non-crystalline B$_{0.51}$Si$_{0.49}$O$_{0.552}$N$_{0.795}$ | ML-r2SCAN+rVV10 (remark: a learned potential made the glass) | formation energy: -1.6 eV/atom
Y5ErRh6 (Immm) | ML-r2SCAN | formation energy: -0.9 eV per atom